Machine-learning estimates, not calculations

{"compound": "body-centered cubic Na(110)/cubic NdSe(100) interface", "method": "ML-r²SCAN+rVV10", "work of interfacial separation [J/m2]": 0.5}
{"compound": "P4/mmm NbIr(110) on C2/m Y2Si2O7(110)", "method": "ML-r²SCAN+rVV10", "remark": "this method failed a lab check: work of separation", "work of interfacial separation [J/m2]": 1.89}
{"compound": "Fm-3m ErSb(100) on Fm-3m Pt(110)", "method": "ML-r²SCAN+rVV10", "work of interfacial separation [J/m2]": 3.19}
{"compound": "P42/mnm IrO2(101) on C2/c CaGa4O7(100)", "method": "ML-r²SCAN+rVV10", "remark": "this method failed a lab check: work of separation", "work of interfacial separation [J/m2]": 2.3}
{"compound": "Fd-3m PrPt2(100) on Fd-3m HfMo2(110)", "method": "ML-r²SCAN+rVV10", "work of interfacial separation [J/m2]": 4.09}
{"compound": "cubic YIr2(110)/antifluorite K2S(110) interface", "method": "ML-r²SCAN+rVV10", "remark": "this method failed a lab check: work of separation", "work of interfacial separation [J/m2]": 1.33}
{"compound": "3C-Ag(100)/cubic PrB6(111) interface", "method": "ML-r²SCAN+rVV10", "work of interfacial separation [J/m2]": 1.45}
{"compound": "cubic Mo3Si(100)/orthorhombic MoGe2(101) interface", "method": "ML-r²SCAN+rVV10", "work of interfacial separation [J/m2]": 3.88}
{"compound": "orthorhombic Ca2SiO4(100)/tetragonal BaTe2(112) interface", "method": "ML-r²SCAN+rVV10", "work of interfacial separation [J/m2]": 1.08}
{"compound": "cubic Nb3Sn(110)/cubic TiIr3(110) interface", "method": "ML-r²SCAN+rVV10", "work of interfacial separation [J/m2]": 6.12}
{"compound": "cubic CoSi2(111)/orthorhombic Au2O3(100) interface", "method": "ML-r²SCAN+rVV10", "remark": "this method failed a lab check: work of separation", "work of interfacial separation [J/m2]": 3.95}
{"compound": "rock-salt NbN(100)/rhombohedral SrCN2(01-12) interface", "method": "ML-r²SCAN+rVV10", "remark": "this method failed a lab check: work of separation", "work of interfacial separation [J/m2]": 0.98}
{"compound": "hexagonal SrPd5(0001)/tetragonal NbTe4(111) interface", "method": "ML-r²SCAN+rVV10", "work of interfacial separation [J/m2]": 2.26}
{"compound": "I4/mmm TaNi2(112) on P4/nmm Ba2OTe(001)", "method": "ML-r²SCAN+rVV10", "remark": "this method failed a lab check: work of separation", "work of interfacial separation [J/m2]": 1}
{"compound": "ferroelectric orthorhombic HfO2(110)/tetragonal CdZnTe2(112) [zincblende (110)] interface", "method": "ML-r²SCAN+rVV10", "work of interfacial separation [J/m2]": 0.61}
{"compound": "Pmmn RuB2(110) on P-4m2 AlInP2(100) [zincblende (110)]", "method": "ML-r²SCAN+rVV10", "remark": "this method failed a lab check: work of separation", "work of interfacial separation [J/m2]": 2.24}
{"compound": "rhombohedral Sb(0001)/antifluorite Rh2P(111) interface", "method": "ML-r²SCAN+rVV10", "work of interfacial separation [J/m2]": 1.45}
{"compound": "hexagonal C(0001)/cubic CdSe(110) interface", "method": "ML-r²SCAN+rVV10", "remark": "this method failed a lab check: work of separation", "work of interfacial separation [J/m2]": 0.25}
{"compound": "body-centered cubic Ta(110)/cubic CdTe(111)B interface", "method": "ML-r²SCAN+rVV10", "remark": "this method failed a lab check: work of separation", "work of interfacial separation [J/m2]": 2.26}
{"compound": "chalcopyrite-type ZnSnSb2(110)/rhombohedral RbHoSe2(10-14) interface", "method": "ML-r²SCAN+rVV10", "work of interfacial separation [J/m2]": 0.44}
{"compound": "face-centered cubic Pb(111)/CsCl-type YAg(110) interface", "method": "ML-r²SCAN+rVV10", "work of interfacial separation [J/m2]": 1.66}
{"compound": "CsCl-type VTc(100)/orthorhombic ThSe2(101) interface", "method": "ML-r²SCAN+rVV10", "remark": "this method failed a lab check: work of separation", "work of interfacial separation [J/m2]": 2.25}
{"compound": "hexagonal Sr(0001)/orthorhombic perovskite YScO3(110) interface", "method": "ML-r²SCAN+rVV10", "remark": "this method failed a lab check: work of separation", "work of interfacial separation [J/m2]": 1.24}
{"compound": "Fm-3m LiF(100) on P-3m1 CaMg2As2(10-11)", "method": "ML-r²SCAN+rVV10", "work of interfacial separation [J/m2]": 0.44}
{"compound": "orthorhombic Cu2CdGeS4(110)/orthorhombic InS(101) interface", "method": "ML-r²SCAN+rVV10", "work of interfacial separation [J/m2]": 0.45}
{"compound": "R-3m NaInSe2(10-14) on I4/mmm Sr3Ti2O7(001)", "method": "ML-r²SCAN+rVV10", "work of interfacial separation [J/m2]": 0.45}
{"compound": "cubic YIr2(110)/face-centered cubic Pt(111) interface", "method": "ML-r²SCAN+rVV10", "work of interfacial separation [J/m2]": 4.39}
{"compound": "FeSi-type PdGa(100)/trigonal Li2CeP2(0001) interface", "method": "ML-r²SCAN+rVV10", "remark": "this method failed a lab check: work of separation", "work of interfacial separation [J/m2]": 1.16}
{"compound": "tetragonal Pt2Si(101)/tetragonal Ta5Si3(110) interface", "method": "ML-r²SCAN+rVV10", "work of interfacial separation [J/m2]": 4.19}
{"compound": "CsCl-type HoRh(110)/B1 CdO(100) interface", "method": "ML-r²SCAN+rVV10", "remark": "this method failed a lab check: work of separation", "work of interfacial separation [J/m2]": 2.33}
{"compound": "I-4 ZnAl2Te4(100) on Pnma YCuS2(100)", "method": "ML-r²SCAN+rVV10", "work of interfacial separation [J/m2]": 0.21}
{"compound": "hexagonal Pd2Ge(10-10)/cubic ErAuSn(110) interface", "method": "ML-r²SCAN+rVV10", "remark": "this method failed a lab check: work of separation", "work of interfacial separation [J/m2]": 2.69}